Surrogate-model predictions for possibly hypothetical materials (not first-principles results).

According to ML-HSE06 hybrid DFT, monoclinic C18H24Br2N4O2 (C2/c, #15) has a predicted SOC-corrected band gap of 4.1 eV.